Surrogate-model predictions

Q: What does ML-HSE06 give for niobium migration by the vacancy mechanism in Al2O3 in R-3c (corundum, on Al's site, paired with a vacancy of Al, charge -2)?
A: The migration barrier is 2.72 eV.

Task: estimate the ML-HSE06 result for one Zn atom in place of a host Zr atom and Si substituting for Hf on neighbouring sites in HfZrO4 in Pc (an ordered alloy).
Answer: fixed-charge binding energy for Si_Hf(+1) + Zn_Zr(0) → Si_Hf–Zn_Zr(+1) 0.95 eV

Task: estimate the ML-predicted HSE06 result for P occupying one B site as a nearest neighbour of substitutional P on the N site in hexagonal BN (remark: shallow levels aren't counted).
Answer: E_C − ε(-1/-2) 0.1 eV

Q: What does estimated HSE06 give for a vacant Ga site beside C substituting for P in zinc-blende GaP?
A: The fixed-charge binding energy for C_P(-1) + v_Ga(-1) → C_P–v_Ga(-2) is -0.16 eV.

Q: What does ML-predicted HSE06 give for a nearest-neighbor pair of a vacancy on the Si site and a Cd_Si substitution in β-Si3N4 (remark: shallow levels aren't counted)?
A: The ε(-5/-6) − E_V is 4.12 eV.

Q: What does ML-estimated HSE06 give for O at a S site beside substitutional La on the Mo sublattice in 2H-MoS2?
A: The binding energy (attraction positive) for La_Mo(-1) + O_S(0) → La_Mo–O_S(-1) is 0.76 eV.

Task: estimate the ML-predicted HSE06 result for a single Ti atom replacing Ge as a nearest neighbour of interstitial H in rutile GeO2.
Answer: binding energy of the complex formed via Ti_Ge(0) + H_i(+1) → Ti_Ge–H_i(+1) 0.09 eV

Task: estimate the ML-predicted HSE06 result for a complex of a strontium atom occupying a gallium site and a missing arsenic atom in zinc-blende GaAs in F-43m (remark: shallow levels aren't counted).
Answer: 0/-2 thermodynamic level (from VBM) 1.1 eV

Task: estimate the ML-estimated HSE06 result for substitutional Si on the Sc site with an interstitial Li atom as its nearest neighbour in cubic Sc2O3 in Ia-3.
Answer: energy lowering upon pairing, Si_Sc(-1) + Li_i(-1) → Si_Sc–Li_i(-2) 0.84 eV

Task: estimate the ML-predicted HSE result for a defect pair of a vanadium interstitial and calcium incorporated on the gallium sublattice in GaN.
Answer: Eb for neutral pair from neutral constituents (positive means attraction) 3.37 eV

Task: estimate the surrogate r²SCAN result for interstitial vanadium diffusion in polar orthorhombic hafnium oxide (q=+1).
Answer: migration barrier 2.32 eV

Q: What does estimated HSE06 give for N in place of one Se atom next to an extra, interstitial Be atom in sphalerite ZnSe?
A: The energy released by the reaction N_Se(-1) + Be_i(+2) → N_Se–Be_i(+1) is 1.86 eV.

Q: What does ML-HSE06 give for substitutional O on the F site with an extra Li atom between lattice sites as its nearest neighbour in CaF2 in Fm-3m (remark: shallow levels aren't counted)?
A: The +2/+1 ionization level above the VBM is 1.62 eV.

Q: What does estimated r2SCAN give for the O interstitial with charge 0 in AlAs (zinc-blende)?
A: The diffusion barrier is 2.06 eV.

Q: What does surrogate HSE06 give for an O interstitial beside Fe replacing an Al atom in wurtzite AlN in P63mc?
A: The energy lowering upon pairing, Fe_Al(0) + O_i(-2) → Fe_Al–O_i(-2) is 0.65 eV.

Task: estimate the surrogate HSE06 result for a single Be atom replacing In as a nearest neighbour of Mo occupying one In site in bixbyite In2O3 (remark: shallow levels aren't counted).
Answer: +2/+1 transition level relative to the CBM (downward) 0.54 eV

Q: What does estimated HSE06 give for Re_int^+4 in Ga2O3 in C2/m (β-phase)?
A: The activation energy for migration is 1.66 eV.

Task: estimate the estimated HSE06 result for substitutional C on the O sublattice diffusing with a O vacancy, q = +2 in ZrO2 in P21/c (monoclinic).
Answer: diffusion barrier 2.26 eV

Q: What does ML-HSE06 give for Nb on the Sr sublattice and substitutional Sn on the Ti site side by side in tetragonal SrTiO3 (remark: shallow levels aren't counted)?
A: The transition level above valence band (+2/+1) is 2.78 eV.

Task: estimate the surrogate HSE06 result for interstitial Cu next to interstitial Si in diamond cubic Si in Fd-3m (remark: shallow levels aren't counted).
Answer: thermodynamic 0/-1 level above the valence band 0.95 eV

Task: estimate the ML-predicted HSE06 result for an O atom occupying a C site next to a Co_i interstitial in C in Fd-3m.
Answer: binding energy of the -1 complex 4.75 eV

Task: estimate the ML-HSE06 result for one Li atom in an interstitial position in the first coordination shell of an interstitial N atom in anatase TiO2 in I41/amd.
Answer: binding energy (positive if they attract) (Fermi level at the host's own trapped hole's level) -1.63 eV

Q: What does ML-predicted r2SCAN give for interstitially diffusing As carrying total charge +3 in 4H-SiC?
A: The migration barrier is 2.64 eV.

Q: What does surrogate r2SCAN give for Cl substituting O and migrating via a O vacancy in charge state +3 in hexagonal La2O3?
A: The kinetic barrier to long-range diffusion is 1.39 eV.

Q: What does ML-estimated HSE06 give for the nearest-neighbour pair of a single Ga atom replacing Sb and In occupying one Ga site in zinc-blende GaSb in F-43m?
A: The energy lowering upon pairing, Ga_Sb(-2) + In_Ga(0) → Ga_Sb–In_Ga(-2) is 0.13 eV.

Task: estimate the ML-HSE06 result for the Cd-on-Mg substitution next to Cd on the Mg sublattice in MgO in Fm-3m (remark: shallow levels aren't counted).
Answer: E(0/-1) − E_VBM 6.34 eV

Q: What does ML-estimated HSE06 give for P on the O sublattice immediately neighbouring the Li_Si substitutional defect in α-quartz SiO2?
A: The complex binding energy, Li_Si(-3) + P_O(0) → Li_Si–P_O(-3) is 1.09 eV.

Q: What does ML-estimated HSE06 give for Nb on Hf's site next to a vacancy of O in HfSiO4 in I41/amd (remark: shallow levels aren't counted)?
A: The -2/-3 ionization level above the VBM is 6.39 eV.

Task: estimate the ML-r2SCAN result for Ta-site F with an adjacent Ta vacancy in bcc Ta.
Answer: migration barrier 1.11 eV

Q: What does ML-predicted HSE06 give for a complex of Re at a Ge site and a Ni atom at an interstitial site in zinc-blende SiGe in F-43m (an ordered alloy) (remark: shallow levels aren't counted)?
A: The ε(+2/+1) referenced to the valence band edge is 0.22 eV.

Task: estimate the ML-estimated HSE06 result for Si on In's site next to Ti on Ga's site in CuAu-I ordered InGaAs2 (an ordered alloy).
Answer: binding energy at E_F = mid-gap -0.29 eV

Task: estimate the ML-predicted HSE06 result for Ti_Cd bound to a nearest-neighbour Cd vacancy, q = 0 in CdTe (zinc-blende).
Answer: energy barrier for diffusion (excluding formation) 1.41 eV